Learned estimates of DFT results for possibly hypothetical materials (not calculations)

ML-hybrid DFT (HSE06) run on amorphous S72Sc28 oxide (remark: a learned potential made the glass) finished: predicted gap with tail states = 5.47 eV